Estimates, from a fitted model

For each compound: ML-estimated highest phonon frequency [cm⁻¹]; ML-estimated formation enthalpy per atom [eV/atom]; ML-estimated melting point T_m [K]; ML-estimated thermal conductivity [W/(m K)]
Li2ZnO2 [P2_1/c, monoclinic] is 657, -1.98, 1476, 6.9
TlAgC2 [P-6m2] is 1359, 0.67, 1081, 17.2
Mg2As0.71P1.29O7 is 1215, -2.65, 1471, 3.82
Cs3Zr2Cl9 is 319, -2.26, 947, 0.58
Na2P3 [Fmmm] is 483, -0.43, 888, 2.39
Al2NiW2Se8 is 390, -0.68, 1243, 2.58
B4.1798Au0.0422Si is 1091, -0.05, 1836, 33.1
Rb3ReO8 is 916, -1.29, 845, 0.99
Sr1.18Ba0.82Ni0.25Fe0.74Te0.9O6 is 756, -2.32, 1745, 2.31
La4Bi2O9 is 627, -2.89, 1777, 1.54
Ba2Zn3Pd3Au4O14 is 668, -1.12, 1375, 2.86
As7Ge2 is 280, -0.03, 781, 10.0
KAg(CO)2 is 1778, -0.82, 819, 1.53
Ti6H6 [Pbca] is 1426, -0.39, 1328, 28.3
ZrSiN is 526, -1.29, 2039, 32.3
As2PtO7 is 875, -1.11, 1152, 12.6